O₇Rb₄Se (space group Immm), neutral O vacancy, in the oxygen-rich limit by ML-DFT (r2SCAN) -> formation enthalpy 0.6 eV
Ba2Ga3Bi9AsAu4 (space group C2/c), neutral Au vacancy, Au-rich by ML-DFT (r2SCAN) -> formation enthalpy 0.7 eV
CaFe₃Pu (space group Cmcm), neutral Ca vacancy, in the calcium-rich limit by ML-DFT (r2SCAN) -> formation enthalpy 2.3 eV
Ca₂K₂S₆U (space group C2/m), neutral S vacancy, in the sulfur-rich limit by ML-r2SCAN+rVV10 -> formation enthalpy 2.4 eV
As₃Ba₂Zn₂ (space group C2), neutral Ba vacancy, in the barium-rich limit by ML-DFT (r2SCAN) -> formation enthalpy 3.8 eV
FeKO₈Pb₂Ti (space group P1̄), neutral O vacancy, in the oxygen-rich limit by ML-r2SCAN+U -> formation enthalpy 1.3 eV
B₁₀O₁₇Sr₂ (space group P1̄), neutral O vacancy, in the oxygen-rich limit by ML-DFT (r2SCAN) -> formation enthalpy 5.8 eV
HfOS (space group C2/m), neutral O vacancy, in the oxygen-rich limit by ML-r2SCAN+rVV10 -> formation enthalpy 6.2 eV
MoN₅Ti₃ (space group P2/m), neutral Mo vacancy, in the molybdenum-rich limit by ML-DFT (r2SCAN) -> formation enthalpy 1.4 eV
AlB₂Mg₂Rh₅ (space group P4/mbm), neutral Rh vacancy, in the rhodium-rich limit by ML-DFT (r2SCAN) -> formation enthalpy 2.5 eV
CoLa₂Sn₄ (space group Amm2), neutral Sn vacancy, in the tin-rich limit by ML-DFT (r2SCAN) -> formation enthalpy 1.4 eV
Er₅Ge₃Pt (space group P6₃/mcm), neutral Pt vacancy, in the platinum-rich limit by ML-DFT (r2SCAN) -> formation enthalpy 2.3 eV